Approximate values from a learned model for known or invented materials.

When CuGeSe3Sr in P21/m is calculated with ML-r2SCAN+rVV10, the shear modulus is 22.1 GPa.

We ran ML-r2SCAN+rVV10 on ordered Al0.25In0.75Zn15 in I41/acd and found that its shear modulus is 38.1 GPa.

When La4CN in P2/m is calculated with ML-r2SCAN+rVV10, the shear modulus is 13.5 GPa.

When ordered LaInSi1.5Ge0.5Au in I-4m2 is calculated with ML-r²SCAN, the shear modulus is 26.3 GPa.